Predictions of a model fitted to DFT for known or invented materials (not calculations).

Ni9Ga3C (P4/mmm) | ML-r2SCAN meta-GGA | hyperbolic bandwidth: 0.000 eV
Sc2ZrCo3 (Cmmm) | ML-r2SCAN meta-GGA | hyperbolic bandwidth: 0.000 eV
Ba2ZnSi3Al4 (P-4m2) | ML-r2SCAN meta-GGA | hyperbolic bandwidth: 0.289 eV
SrHfNi2 (P4/mmm) | ML-r2SCAN meta-GGA | hyperbolic bandwidth: 0.000 eV
YRu2GeC (Immm) | ML-r2SCAN meta-GGA | hyperbolic bandwidth: 0.000 eV
ZrTiAsSi (P63mc) | ML-r2SCAN meta-GGA | hyperbolic bandwidth: 0.001 eV
SrAg3Ga (Cm) | ML-r2SCAN meta-GGA | hyperbolic bandwidth: 0.000 eV
SrPtIn5 (P4/mmm) | ML-r2SCAN meta-GGA | hyperbolic bandwidth: 0.000 eV
La2NiCu3Nb4 (P-4m2) | ML-r2SCAN meta-GGA | hyperbolic bandwidth: 0.000 eV
Rh3Bi3YTe8 (R-3m) | ML-r²SCAN+rVV10 | hyperbolic bandwidth: 0.000 eV
Mg9Sc4Mn8C3 (P-3m1) | ML-r2SCAN meta-GGA | hyperbolic bandwidth: 0.000 eV
V4Mn5W (P4/mmm) | ML-r2SCAN meta-GGA | hyperbolic bandwidth: 0.000 eV